Pnnm FeAs2(010)/P-3m1 SrMg2As2(0001) interface by ML-r2SCAN+rVV10 (remark: this method failed a lab check) => work of separation 0.76 J/m²
P6_3mc BeO(10-10)/P2_1/c HfO2(10-1) interface by ML-r2SCAN+rVV10 (remark: this method failed a lab check) => work of separation 1.50 J/m²
Fd-3m TiW(110) [bcc (110)]/I222 Ag2BaSnSe4(100) interface by ML-r2SCAN+rVV10 (remark: this method failed a lab check) => work of separation 2.53 J/m²
P63/mmc Zr(10-11) on P63/mmc Mg(10-10), fit 3 by ML-r2SCAN+rVV10 (remark: this method failed a lab check) => work of separation 2.34 J/m²
I4_1/amd YSi2(001)/I4/mcm Mo2B(101) interface, coincidence cell 3 by ML-r2SCAN+rVV10 (remark: this method failed a lab check) => work of separation 4.03 J/m²
I4/mmm TaNi2(001)/Fm-3m NdN(100) interface by ML-r2SCAN+rVV10 (remark: this method failed a lab check) => work of separation 2.51 J/m²
F-43m AlP(110)/Fm-3m Fe3Si(110) interface by ML-r2SCAN+rVV10 (remark: this method failed a lab check) => work of separation 2.58 J/m²
Pm-3m PrMg(100)/Fm-3m Ac(100) interface by ML-r2SCAN+rVV10 (remark: this method failed a lab check) => work of separation 1.35 J/m²
R-3c TeO3(01-12)/Pnma Ca2Sn(001) interface, coincidence cell 2 by ML-r2SCAN+rVV10 (remark: this method failed a lab check) => work of separation 4.51 J/m²
I4/mmm Ba2PbO4(001)/Fm-3m SrF2(111) interface by ML-r2SCAN+rVV10 (remark: this method failed a lab check) => work of separation 0.52 J/m²
P213 CoSi(110) on P3221 SiO2(01-11), fit 4 by ML-r2SCAN+rVV10 (remark: this method failed a lab check) => work of separation 1.28 J/m²
P3_121 GeO2(10-11)/F-43m LiAlGe(110) interface, coincidence cell 2 by ML-r2SCAN+rVV10 (remark: this method failed a lab check) => work of separation 1.99 J/m²